Estimates for ideal, clean interfaces

1. Fm-3m ErSb(100) on P-62m CaAgAs(10-10): surrogate r²SCAN+rVV10 (remark: this method failed a lab check: work of separation) ideal work of separation (W_sep) 1.28 J m⁻²
2. P6/mmm La10Si8O3(10-10) on P4_2/mnm MgF2(101): surrogate r²SCAN+rVV10 (remark: this method failed a lab check: work of separation) ideal work of separation (W_sep) 0.93 J m⁻²